Machine-learning estimates, not calculations

Tl (0001) bonded to BeO (101̄0) was studied in ML-estimated r2SCAN+rVV10 (remark: this method failed a lab check: a work of adhesion's change between two substrates), where its work of separation equals 0.45 J/m². Within ML-estimated r2SCAN+rVV10, MoP (101̄1) [P6̄m2] deposited on Cu₃Au (110) [Pm3̄m] is found to have a work of separation of 3.06 J/m².